Compound & Symmetry & Method & Result \\
\hline
MgV$_{2}$O(PO$_{4}$)$_{2}$ & #62 & ML-r2SCAN+U & highest longitudinal phonon frequency at gamma 1234 cm-1 \\
TiNbN & #129 & ML-r2SCAN meta-GGA & elastic constant (C44) 80.1 GPa \\